According to ML-r2SCAN with HSE06 band edges, SiGe(110) with an YZn overlayer (remark: this method failed a lab check) has a Schottky barrier height for electrons of 0.56 eV.

At the ML-RPBE level, monoclinic silver manganese chromium sulfide AgMnCr4S8(0 0 1) surface (Pm) shows an adsorption energy of CO calculated with the RPBE functional of -0.68 eV.

According to ML-r2SCAN+rVV10, orthorhombic Ag3AsS4(0 1 0) surface (Pmn21) has a specific surface energy of 0.31 J/m².

According to ML-r2SCAN with HSE06 band edges, SiGe(110) with a Sc5Sn3 overlayer (remark: this method failed a lab check) has a Schottky barrier height for electrons of 0.50 eV.

According to ML-HSE06, cubic Al4Ge9SiO26 (P-43m) has a predicted bandgap energy of 5.04 eV.

According to ML-r²SCAN, tetragonal Li6La6Y12Ga11Au(1 1 2) surface (I4/mmm) has a work function of 2.98 eV.

At the ML-r²SCAN level, monoclinic gallium aluminum nitride Ga3AlN4 (Cm) shows a conduction-band effective mass of 0.223 m_e.

At the ML-r²SCAN level, orthorhombic Cs2Cd3SiP4(1 0 0) surface (Ibam) shows an ionisation energy of 3.32 eV.

At the ML-r2SCAN+U level, rhombohedral NiCO3(0001) surface (R-3) shows an ionisation energy of 6.28 eV.

At the ML-r2SCAN, quasi-harmonic to first order level, FeCo4Ir (P4/mmm) shows a direction-averaged linear expansion coefficient αL(300 K) computed with the r2SCAN functional of 8.3 10⁻⁶/K.

According to ML-r2SCAN+rVV10, orthorhombic indium magnesium antimonide InMg2Sb (Fmmm) has a predicted bandgap energy of 0.00 eV.

At the ML-r²SCAN level, the S_In + In_S antisite pair in tetragonal indium sulfide InS (P41212) (charge: 0) shows a defect formation energy E_form of a closely spaced antisite pair of 4.13 eV.